Approximate values from a learned model for known or invented materials (not simulated directly)

crystal	space group	system	method	remark	result
rhombohedral SnBeTi₄La₂O₁₁	R3̄m, no. 166	at 300 K	ML-r2SCAN+U	-	kL (no isotope scattering) 2.7 W m-1 K-1
orthorhombic IrSc₃C₄	Immm, no. 71	-	ML-r²SCAN	-	bulk modulus B0 201 GPa
EuSi2 on AlGaN2(0001)	-	-	ML-r²SCAN	-	interfacial energy γ 0.9 J m-2
Ge4SbAs3Se14	R-3m	-	ML-r2SCAN+rVV10	-	CBM effective mass 0.28 mₑ
tetragonal In₂Sc₃N₅ (0 0 1) surface	P4/nmm, no. 129	-	ML-r²SCAN	-	ionization energy 4.0 eV
amorphous B62Al16P16Si6 oxide	-	-	ML-r2SCAN with HSE06's shift	a learned potential made the glass; this method failed a lab check	estimated Tauc optical gap 7.6 eV
tetragonal Bi₃Sb₃Te₅As₂	P4₂/nmc, no. 137	-	ML-r2SCAN+rVV10	-	E_form -0.1 eV per atom
tetragonal InSb₄F₁₃	I4̄, no. 82	-	ML-GW (G₀W₀@r2SCAN)	-	estimated E_gap 6.7 eV